Output of a DFT surrogate for materials that may not exist (not simulated directly):

CaThV2O8 (I-4m2), neutral O vacancy, O-rich
functional: ML-DFT (PBEsol)
formation energy: 5.45 eV

rhombohedral H2O6Si2Sr3 (R-3m, No. 166)
functional: ML-r²SCAN+rVV10
estimated band gap: 5.18 eV

Sr3In6Ga3Cu8Ni10Pt3 (P1)
functional: ML-r2SCAN meta-GGA
estimated band gap: 0.00 eV

amorphous SiO2/HfO2 with a dipole layer of Ag oxide (10.9×10¹⁴ cations/cm²)
functional: ML-r2SCAN meta-GGA
remark: a learned potential made the glass; this method failed a lab check; the HfO2 is largely crystalline
threshold shift: -0.945 V

hexagonal AgLa2 (P-62m, No. 189)
functional: ML-r2SCAN meta-GGA
estimated band gap: 0.00 eV

Sc0.7Tb0.3O1.5 in contact with Ge
functional: ML-r²SCAN with hybrid band edges
remark: a learned potential made the glass; this method failed a lab check; 4f levels left out
electron barrier: 2.68 eV

cubic Mg8O (F-43m, No. 216)
functional: ML-r2SCAN meta-GGA
plasma frequency: 4.79 eV

MnTeO4 (P21/c)
functional: ML-r²SCAN+U
electron effective mass: 0.39 m_e